SrPdY<sub>3</sub> (space group Cmcm, No. 63)
functional: ML-DFT (r2SCAN)
volume per atom: 32 Å3/atom